# Approximate values from a learned model for real and hypothetical materials

When the CaGa<sub>2</sub>S<sub>4</sub> (010) surface (P2<sub>1</sub>/c) (from the bulk band edges) is calculated with ML-r2SCAN meta-GGA, the ionization potential is 6.5 eV. We ran ML-r2SCAN meta-GGA on Sc<sub>15</sub>Ti<sub>4</sub>Bi<sub>2</sub>Te<sub>3</sub> (Cmmm) and found that its resistivity at 300 K is 177 μΩ cm. We ran ML-r2SCAN meta-GGA on the NaCa<sub>4</sub>Zn<sub>2</sub>B<sub>2</sub>Pt<sub>9</sub> (11-20) surface (R3m) and found that its surface energy is 1.3 J/m². We ran ML-r2SCAN meta-GGA on Nb<sub>2</sub>IrB<sub>2</sub> (Immm) and found that its energy of formation is -0.7 eV per atom. When Ti<sub>0.57</sub>La<sub>0.43</sub>O<sub>x</sub> glass is calculated with ML-r2SCAN+rVV10 (remark: a learned potential made the glass), the density is 5.1 g/cm³. We ran ML-HSE06 hybrid DFT on Ge<sub>3</sub>Sn<sub>2</sub>Si<sub>3</sub>Sb<sub>6</sub> (I-43m) and found that its predicted band gap is 0.6 eV. When P63/m Si3N4(10-10) on Pm-3m SrTiO3(100) is calculated with ML-r2SCAN+rVV10 (remark: this method failed a lab check), the work of separation is 2.3 J/m². We ran ML-r2SCAN+rVV10 with HSE06 band edges on AlInAs<sub>2</sub> (100) [P-4m2] [zincblende (110)] with a Hf<sub>3</sub>AlN (001) [Cmcm] overlayer (remark: this method failed a lab check) and found that its electron barrier is 0.5 eV. We ran ML-r2SCAN meta-GGA on Ca<sub>2</sub>Hf<sub>2</sub>Ni<sub>2</sub>BiO<sub>12</sub> (Cmc2<sub>1</sub>) and found that its shear modulus is 71 GPa. When RbPrPdO<sub>3</sub> (C2/m) is calculated with ML-r2SCAN meta-GGA (remark: without LO-TO splitting), the top optical phonon is 635 cm⁻¹. When RbTi<sub>3</sub>O(PO<sub>4</sub>)(P<sub>2</sub>O<sub>7</sub>)<sub>2</sub> (Cm) is calculated with ML-r2SCAN meta-GGA, the static permittivity is 12. When Ga–Ge–Te glass (11 at.% Ga, 21 at.% Ge and 68 at.% Te) is calculated with ML-r2SCAN+D3 (remark: a learned potential made the glass), the formation energy is 0.0 eV/atom. When La<sub>2</sub>Si<sub>2</sub>O<sub>7</sub> (001) [P2<sub>1</sub>/c] with a Nb (110) [Im-3m] overlayer is calculated with ML-r2SCAN+rVV10 with HSE06 band edges (remark: this method failed a lab check), the electron barrier is 2.5 eV. When B<sub>6</sub>Sb (R-3m) is calculated with ML-r2SCAN meta-GGA, the bulk modulus is 170 GPa. We ran ML-r2SCAN meta-GGA on MgGa<sub>2</sub>SnN<sub>4</sub> (P-42m) and found that its electronic permittivity by r2SCAN is 5.8. When BaHfAgO3 (Cmcm) is calculated with ML-r2SCAN meta-GGA, the bulk modulus is 112 GPa. We ran ML-HSE06+SOC on In<sub>0.5625</sub>Al<sub>0.4375</sub>As<sub>0.8125</sub>Sb<sub>0.1875</sub>/In<sub>0.0625</sub>Ga<sub>0.9375</sub>As<sub>0.25</sub>Sb<sub>0.75</sub> (substrate: InP(001)) (remark: this method failed a lab check) and found that its electron barrier from the first layer into the second is 0.2 eV. We ran ML-r2SCAN+rVV10 on a neutral selenium vacancy in PtCr<sub>2</sub>Se<sub>6</sub> (P-31m) (Se-rich) and found that its defect formation energy is 1.4 eV. When Ba<sub>18</sub>Sc<sub>2</sub>Os<sub>5</sub>O<sub>32</sub> (P3m1) is calculated with ML-r2SCAN meta-GGA, the energy of formation is -2.6 eV per atom. When Si–Te–Se glass (25 at.% Si, 48 at.% Te and 27 at.% Se) is calculated with ML-r2SCAN+D3 (remark: a learned potential made the glass), the formation energy is -0.1 eV/atom. When Ca<sub>12</sub>Bi<sub>4</sub>PC<sub>3</sub> (Im-3m) is calculated with ML-HSE06 hybrid DFT, the predicted band gap is 0.0 eV. When an amorphous SiO<sub>2</sub>/HfO<sub>2</sub> stack with an oxide layer whose cations are 50% gallium and 50% tin is calculated with ML-r2SCAN meta-GGA (remark: a learned potential made the glass; this method failed a lab check; the HfO2 is largely crystalline), the threshold shift is 0.04 V. When La<sub>4</sub>Sc<sub>3</sub>GaO<sub>12</sub> (P2<sub>1</sub>/c) is calculated with ML-r2SCAN meta-GGA, the electronic permittivity is 4.6. When ScPt2In7 (I4/mmm) is calculated with ML-r2SCAN meta-GGA, the bulk modulus is 86 GPa. When Zn2GeO4 (P4322) is calculated with ML-r2SCAN meta-GGA, the mean linear thermal expansion at 300 K is 7 ppm/K. When Ta2Al2ZnB2N8 (Cc, no. 9) is calculated with ML-HSE06 hybrid DFT, the electronic permittivity is 5.5. We ran ML-r2SCAN meta-GGA on an amorphous SiO<sub>2</sub>/HfO<sub>2</sub> stack with a layer of indium oxide (remark: a learned potential made the glass; this method failed a lab check; the HfO2 is largely crystalline) and found that its threshold shift is -0.17 V. We ran ML-r2SCAN meta-GGA on Mg<sub>5</sub>Mn<sub>4</sub>Pt (P4/mmm) and found that its shear modulus is 37 GPa. When Sr2LuOsO6 (P21/c) is calculated with ML-r2SCAN meta-GGA, the predicted band gap is 0.9 eV. When a nitrogen-on-scandium antisite defect in Sc<sub>3</sub>WN<sub>5</sub> (Pnma) is calculated with ML-HSE06 hybrid DFT (remark: further charges may be stable), the transition level above valence band (0/-1) is 1.6 eV. When a neodymium-on-potassium antisite defect in KNdSe<sub>2</sub> (R-3m) is calculated with ML-HSE06 hybrid DFT (remark: further charges may be stable; 4f levels left out), the transition level above valence band (+1/0) is 2.6 eV. When a selenium vacancy in Sr<sub>4</sub>Bi<sub>6</sub>Se<sub>13</sub> (P2<sub>1</sub>/m) is calculated with ML-DD-RSH-CAM (remark: further charges may be stable), the transition level above valence band (+1/0) is 1.1 eV.